Estimated by a model fitted to DFT

crystal; symmetry; case; method; result
rutile SnO2; -; S occupying one O site and P at a site normally held by O side by side; ML-estimated HSE06; binding energy of the +1 complex 1.09 eV
β-Si3N4; -; C at a site normally held by N as a nearest neighbour of the B-on-Si substitution; estimated HSE06; binding energy (positive if they attract) (B_Si(-1) + C_N(0) → B_Si–C_N(-1)) 0.25 eV
cubic In2O3; -; interstitial K directly beside a single F atom replacing O; ML-HSE06; binding energy (positive if they attract) (between neutral defects) -0.3 eV
diamond cubic Si; -; Pd at a site normally held by Si paired with an extra Ni atom between lattice sites at nearest-neighbour distance; ML-HSE06; binding energy (positive if they attract) (Pd_Si(+1) + Ni_i(0) → Pd_Si–Ni_i(+1)) 0.41 eV
rutile GeO2; P42/mnm; Zn_Ge substitution beside Ga on the Ge site; ML-HSE06; binding energy of the -2 complex -0.17 eV
zircon-type HfSiO4; -; lanthanum at the silicon position neighboring a vanadium interstitial defect; surrogate HSE; binding energy (positive if they attract) (La_Si(0) + vanadium_i(+3) → La_Si–vanadium_i(+3)) 0.71 eV
HfZrO4; Pc; Se on O's site next to Sr on Hf's site, an ordered alloy; ML-estimated HSE06; reaction energy gain for Se_O(+4) + Sr_Hf(0) → Se_O–Sr_Hf(+4) 2.61 eV
zinc-blende GaAs; -; one S atom in place of a host As atom directly beside an extra Fe atom between lattice sites; ML-estimated HSE06; pair binding energy for a Fermi level at the conduction band's bottom 0.07 eV
crystalline InGaZnO4, with Ga and Zn ordered in rows; -; nearest-neighbour configuration of the Hf_Ga substitutional defect and a single W atom replacing Zn; ML-HSE06; energy gain upon Hf_Ga(+1) + W_Zn(+3) → Hf_Ga–W_Zn(+4) -0.77 eV
bulk hexagonal BN; -; nearest-neighbor pair of interstitial Cr and Fe at a B site; ML-predicted HSE06; binding energy (positive if they attract) (Fermi level at the conduction band's bottom) 1.36 eV
alpha-Al2O3; R-3c; Si on Al's site next to interstitial vanadium (V, which isn't a vacancy); ML-predicted HSE; E_bind (positive = bound) for (Si_Al-vanadium_i)^-2 from Si_Al^-1 + vanadium_i^-1 2.49 eV
2H-WSe2; P63/mmc; complex of Lu replacing a W atom and a Sc_W substitution; surrogate HSE06; complex binding energy with E_F at mid-gap 0.15 eV
germanium; -; In_Ge-Mo_Ge complex; estimated HSE06; pair binding energy for a Fermi level at mid-gap 0.86 eV
β-Ga2O3; C2/m; interstitial nitrogen beside germanium in place of one gallium atom; surrogate HSE06; binding energy for all-neutral constituents 1.91 eV
w-AlN; -; complex of a Fe_Al substitution and substitutional Li on the Al sublattice; estimated HSE06; binding energy with the Fermi level at mid-gap 0.23 eV
zinc-blende InP; -; N_P-V_P pair; ML-predicted HSE06; binding energy, neutral complex from neutral partners 0.19 eV
anatase TiO2; -; hydrogen at an interstitial site paired with vanadium at an interstitial site; ML-HSE06; binding energy Eb for H_i^{•} + vanadium_i^{••} ⇌ (H_i–vanadium_i)^{•••} (positive means attraction) -0.12 eV
hexagonal GaN; -; one Cr atom in an interstitial position as a nearest neighbour of an interstitial Li atom; surrogate HSE06; binding energy (positive if they attract) (Fermi level at the valence band's top) -1.13 eV
m-HfO2; -; extra Cr atom between lattice sites paired with Al at a site normally held by Hf at nearest-neighbour distance; ML-predicted HSE06; binding energy (positive if they attract) (Al_Hf(-1) + Cr_i(-1) → Al_Hf–Cr_i(-2)) 0.34 eV
sphalerite (ZnS); -; Ga substituting for Zn paired with O at a S site; surrogate HSE06; association energy for Ga_Zn(-1) + O_S(0) → Ga_Zn–O_S(-1) 0.54 eV
CuAu-type InGaAs2; -; complex of carbon in place of one gallium atom and a Sn_Ga substitution, an ordered alloy; estimated HSE06; pair binding energy (C_Ga(+1) + Sn_Ga(+1) + 2 e⁻ → C_Ga–Sn_Ga(0)) -0.15 eV
4H-SiC; -; Ag on C's site next to Ga on Si's site; surrogate HSE06; binding energy (positive if they attract) (between neutral defects) 1.86 eV
orthorhombic Si2N2O; -; extra, interstitial Ni atom beside P in place of one N atom; estimated HSE06; fixed-charge binding energy for P_N(+1) + Ni_i(+1) → P_N–Ni_i(+2) 0.13 eV
Cu2O; Pn-3m; fluorine at an oxygen site next to a nitrogen interstitial; estimated HSE06; energy released by the reaction F_O(+1) + N_i(0) → F_O–N_i(+1) 0.98 eV
alpha-quartz SiO2; -; As on O's site next to interstitial F; ML-estimated HSE06; fixed-charge binding energy (q = 0) 3.12 eV
zinc-blende SiGe; -; Be on Si's site next to N on Si's site, an ordered alloy; surrogate HSE06; complex binding energy, Be_Si(-2) + N_Si(+1) → Be_Si–N_Si(-1) 0.71 eV
cubic GaP; -; S on P's site next to a vacancy of P; ML-HSE06; binding energy (positive if they attract) (between neutral defects) 1.83 eV
monoclinic ZrO2; -; nearest-neighbour pair of a single C atom replacing O and the Zr monovacancy; ML-HSE06; binding energy (attraction positive) for C_O(+3) + v_Zr(-4) → C_O–v_Zr(-1) 4.81 eV
bromellite (BeO); -; F_O substitutional defect with the In_Be substitutional defect as its nearest neighbour; estimated HSE06; equilibrium binding energy at the valence band's top -0.79 eV
α-SnO; P4/nmm; Y on the Sn sublattice next to a single Mn atom replacing Sn; ML-estimated HSE06; defect-pair binding energy for Mn_Sn(-1) + Y_Sn(+1) → Mn_Sn–Y_Sn(0) 0.42 eV
hexagonal La2O3; P-3m1; complex of a C atom occupying an O site and a Be interstitial; ML-HSE06; binding energy with pair and constituents neutral 3.14 eV